Machine-learning estimates, not calculations

Q: What does ML-HSE give for a calcium-site vacancy neighboring phosphorus replacing calcium (V_Ca–P_Ca) in cubic calcium fluoride (CaF₂) (Fm3̄m)?
A: The E_bind (positive = bound) for P_Ca••• + V_Ca′′ -> (P_Ca–V_Ca)• is 2.69 eV.

Task: estimate the estimated HSE result for calcium replacing hafnium neighboring aluminum replacing zirconium (Ca_Hf–Al_Zr) in monoclinic ordered Hf₀.₅Zr₀.₅O₂ (Pc) (atomically ordered alloy).
Answer: E_bind (positive = bound) for Fermi level at the host's own trapped hole's level 0.99 eV

Task: estimate the estimated HSE result for Mo on B's site next to N on B's site in h-BN (P63/mmc).
Answer: E_bind (positive = bound) for Mo_B•• + N_B• -> (Mo_B–N_B)••• -0.54 eV

Q: What does surrogate HSE give for the oxygen interstitial neighboring lanthanum replacing gallium (Oᵢ–La_Ga) in gallium nitride (GaN)?
A: The E_bind (positive = bound) for La_Ga× + Oᵢ• -> (La_Ga–Oᵢ)• is 0.6 eV.

Q: What does estimated HSE give for phosphorus replacing oxygen neighboring manganese replacing zinc (P_O–Mn_Zn) in zinc oxide (ZnO)?
A: The E_bind (positive = bound) for Mn_Zn× + P_O′ -> (Mn_Zn–P_O)′ is 0.31 eV.

Task: estimate the ML-estimated HSE result for P on Si's site next to interstitial C in β-Si3N4 (P63/m).
Answer: E_bind (positive = bound) for P_Si′ + Cᵢ′′ -> (P_Si–Cᵢ)′′′ 1.03 eV

Task: estimate the ML-estimated HSE result for the nitrogen interstitial neighboring selenium replacing oxygen (Nᵢ–Se_O) in rutile TiO₂.
Answer: E_bind (positive = bound) for Se_O•• + Nᵢ••• -> (Se_O–Nᵢ)••••• 0.27 eV

Q: What does surrogate HSE give for the vanadium interstitial neighboring calcium replacing zirconium in zircon (ZrSiO₄)?
A: The E_bind (positive = bound) for Ca_Zr× + vanadiumᵢ••• -> (Ca_Zr–vanadiumᵢ)••• is 1.1 eV.

Q: What does estimated HSE give for substitutional magnesium neighboring substitutional gold (Mg_C–Au_C) in cubic C (Fd3̄m)?
A: The E_bind (positive = bound) for Au_C× + Mg_C× -> (Au_C–Mg_C)× is 6.73 eV.

Q: What does estimated HSE give for the carbon interstitial neighboring gallium replacing silicon (Cᵢ–Ga_Si) in zinc-blende Si₀.₅Ge₀.₅ (atomically ordered alloy)?
A: The E_bind (positive = bound) for Ga_Si′ + Cᵢ• -> (Ga_Si–Cᵢ)× is 0.63 eV.

Q: What does estimated HSE give for the cobalt interstitial neighboring yttrium replacing germanium (Coᵢ–Y_Ge) in quartz-type GeO₂?
A: The E_bind (positive = bound) for Fermi level at the host's own trapped hole's level is -0.55 eV.

Q: What does surrogate HSE give for nitrogen replacing carbon neighboring gold replacing silicon (N_C–Au_Si) in 4H-SiC?
A: The E_bind (positive = bound) for Au_Si′′ + N_C• -> (Au_Si–N_C)′ is 1.99 eV.

Q: What does estimated HSE give for a germanium interstitial neighboring substitutional nitrogen (Geᵢ–N_Ge) in Ge?
A: The E_bind (positive = bound) for n-type limit, E_F = E_c is 2.46 eV.

Q: What does ML-estimated HSE give for the iron interstitial neighboring gallium replacing copper (Feᵢ–Ga_Cu) in cuprite (Cu₂O)?
A: The E_bind (positive = bound) for Ga_Cu× + Feᵢ× -> (Ga_Cu–Feᵢ)× is 0.12 eV.

Q: What does surrogate HSE give for the manganese interstitial neighboring the fluorine interstitial (Mnᵢ–Fᵢ) in cubic Y₂O₃ (Ia3̄)?
A: The E_bind (positive = bound) for E_F = E_v + E_g/2 is 0.73 eV.

Q: What does surrogate HSE give for tin replacing silicon neighboring iron replacing silicon (Sn_Si–Fe_Si) in tetragonal HfSiO₄ (I4₁/amd)?
A: The E_bind (positive = bound) for Fe_Si′′ + Sn_Si× -> (Fe_Si–Sn_Si)′′ is 0.1 eV.

Task: estimate the estimated HSE result for Ba on Hf's site next to a vacancy of O in HfO2 (Pca21).
Answer: E_bind (positive = bound) for Ba_Hf′′ + V_O• -> (Ba_Hf–V_O)′ 1.86 eV

Q: What does ML-predicted HSE give for a molybdenum-site vacancy neighboring indium replacing molybdenum (V_Mo–In_Mo) in 2H-MoS₂ (P6₃/mmc)?
A: The E_bind (positive = bound) for In_Mo′′ + V_Mo′ -> (In_Mo–V_Mo)′′′ is 0.3 eV.

Task: estimate the estimated HSE result for yttrium replacing zirconium neighboring cadmium replacing zirconium (Y_Zr–Cd_Zr) in monoclinic ZrO₂.
Answer: E_bind (positive = bound) for neutral pair from neutral constituents 0.88 eV

Task: estimate the surrogate HSE result for the beryllium interstitial neighboring germanium replacing indium (Beᵢ–Ge_In) in indium phosphide (InP).
Answer: E_bind (positive = bound) for Ge_In• + Beᵢ•• -> (Ge_In–Beᵢ)••• -0.67 eV

Q: What does ML-estimated HSE give for the sodium interstitial neighboring niobium replacing aluminum (Naᵢ–Nb_Al) in α-Al₂O₃ (R3̄c)?
A: The E_bind (positive = bound) for Nb_Al′′ + Naᵢ• -> (Nb_Al–Naᵢ)′ is 1.83 eV.

Task: estimate the ML-HSE result for the beryllium interstitial neighboring a silicon-site vacancy (Beᵢ–V_Si) in α-quartz SiO₂ (P3₂21).
Answer: E_bind (positive = bound) for neutral pair from neutral constituents 7.1 eV

Q: What does estimated HSE give for Ag on Ga's site next to Sc on Ga's site in zinc-blende GaAs (F-43m)?
A: The E_bind (positive = bound) for n-type limit, E_F = E_c is 0.02 eV.

Q: What does ML-estimated HSE give for rhenium replacing tungsten neighboring rhenium replacing tungsten (Re_W–Re_W) in 2H-WSe₂?
A: The E_bind (positive = bound) for Re_W• + Re_W• -> (Re_W–Re_W)•• is -0.48 eV.